Approximate values from a learned model for real and hypothetical materials (not calculations):

the CuAu(101)/Sr-terminated strontium zirconate (101) interface was studied in ML-r2SCAN+rVV10, where its interface distance d_int equals 2.5 Å.
Al(001) on AlF3(10−10) (rhombohedral trifluoride structure) was studied in ML-r2SCAN+rVV10, where its interface distance d_int equals 2.6 Å.
Within ML-r2SCAN+rVV10, the barium(110)/yttrium fluoride (010) interface is found to have an interface distance d_int of 2.3 Å.
Within ML-r2SCAN+rVV10, Co(0001) on O-ended PtCoO2(01−11) (delafossite structure) is found to have an interface distance d_int of 1.6 Å.
Within ML-r2SCAN+rVV10, K(110) on LaOBr(001) (matlockite structure) is found to have an interface distance d_int of 3.1 Å.
Within ML-r2SCAN+rVV10, Pt(001) on SiO2(100) (rutile structure) is found to have an interface distance d_int of 2.8 Å.
Within ML-r2SCAN+rVV10, Ag(111) on SrMoO3(110) (cubic perovskite structure) is found to have an interface distance d_int of 2.2 Å.
Within ML-r2SCAN+rVV10, the Cu3Au(111)/B-terminated zirconium diboride (0001) interface is found to have an interface distance d_int of 1.9 Å.
Within ML-r2SCAN+rVV10, the ruthenium aluminide (110)/tantalum hemicarbide (0001) interface is found to have an interface distance d_int of 2.3 Å.
the cobalt(0001)/zinc fluoride (110) interface was studied in ML-r2SCAN+rVV10, where its interface distance d_int equals 1.9 Å.
Within ML-r2SCAN+rVV10, CoAl(110) on MoSi2(101) (molybdenum disilicide structure) is found to have an interface distance d_int of 1.8 Å.
Within ML-r2SCAN+rVV10, the CuPd(110)/V-terminated SrVO3(001) interface is found to have an interface distance d_int of 2.2 Å.